Estimates from a network trained on simulations for real and hypothetical materials (not calculations):

ML zirconium triselenide/titanium disulfide interface | ML-r2SCAN+rVV10 with HSE06 band edges (remark: this method failed a lab check) | φBn: 1.04 eV
F12HgMgPt2 (R3c, No. 161) | ML-DFT (r2SCAN) | high-frequency dielectric constant: 2.86
P-3m1 MgCl2(0001) on P63mc AlN(10-10) | ML-r2SCAN+rVV10 (remark: this method failed a lab check) | separation work: 0.31 J/m2
As2In15O30Y3 (Cm, No. 8), (30-1) face | ML-DFT (r2SCAN) | surface energy per unit area: 0.89 J/m2
TiPt3 on α-Ga2O3(0001) | ML-DFT (r2SCAN) | energy per unit interface area: 0.45 J/m2
silver (100) (Fm-3m)/lanthanum fluorosulfide (001) (P4/nmm) interface | ML-r2SCAN+rVV10 with HSE06 band edges (remark: this method failed a lab check) | φBn: -0.16 eV
I4/mmm VNi3(112) on I4/mcm KN3(101) | ML-r2SCAN+rVV10 with HSE06 band edges (remark: this method failed a lab check) | φBn: 2.58 eV
sodium niobate/potassium tantalate heterojunction (substrate: LaScO3(001)) | an ML model of a dielectric-dependent hybrid + spin-orbit coupling (remark: this method failed a lab check) | band offset VBM(first layer) − VBM(second layer): 0.22 eV
Se2SnSr (Pmc2_1, No. 26), (010) face | ML-r2SCAN+rVV10 | surface energy per unit area: 0.48 J/m2
AlO6ScSr3 (R-3c, No. 167), point defect Va(Sr)^{×}, strontium chemical potential at its upper limit | ML-r2SCAN+U | E_form: 9.00 eV
ScSi2Y (Amm2, No. 38) | ML-DFT (r2SCAN) | compression modulus: 98 GPa
amorphous Ge28Te63Se9 | ML-r2SCAN+rVV10 (remark: a learned potential made the glass) | density: 5.27 g/cc
P21/m Nb2Se3(10-1) on Fm-3m Mg2Sn(111) | ML-r2SCAN+rVV10 with HSE06 band edges (remark: this method failed a lab check) | φBn: 0.38 eV
AgHf4Zn (R-3m, No. 166) | ML-DFT (r2SCAN) | plasma frequency: 3.32 eV
As3BiIn4 (P-43m, No. 215) | ML-r2SCAN+rVV10 | mean linear CTE at 300 K: 5.4 ppm/°C
β-AlxIn1−xGaO3 (x = 0.5)/β-Al1.5In0.25Ga0.25O3 heterojunction (substrate: β-Al0.75In0.25GaO3(−201)) | an ML model of a dielectric-dependent hybrid + spin-orbit coupling (remark: this method failed a lab check) | band offset CBM(second layer) − CBM(first layer): 0.87 eV
K4CaAg2PbBr10 (P21/m), (100) surface | ML-r2SCAN+rVV10 | valence band maximum below the vacuum level: 6.09 eV
CoPt/amorphous hafnium silicate interface, interfacial oxygen 7 nm⁻² | ML-DFT (r2SCAN) (remark: a learned potential made the glass) | unrelaxed work of separation: 1.38 J/m2
ML gallium(II) sulfide/zirconium silicon sulfide interface | ML-r2SCAN+rVV10 | unrelaxed work of separation W_sep: 0.26 J/m2
Ni2ZnSi3 (R3m) | ML-DFT (r2SCAN) | modulus of rigidity: 54 GPa
Hf3S2 (I4/mmm, No. 139) | ML-DFT (r2SCAN) | plasma frequency: 3.79 eV
monoclinic C6CoK3N6, point defect Co(i), growth conditions most conducive to defect formation | ML-r2SCAN with HSE06 band edges (remark: further charges may be stable) | formation energy with the Fermi level at midgap: 2.88 eV
cobalt (0001) on magnesium oxide (001) | ML-r2SCAN+rVV10 with HSE06 band edges | φBn: 3.61 eV
FK5O13Ti4Y2 (P2_1/m, No. 11), point defect Ag(K), growth conditions most conducive to defect formation | ML-r2SCAN with HSE06 band edges (remark: further charges may be stable) | formation energy with the Fermi level at midgap: 0.60 eV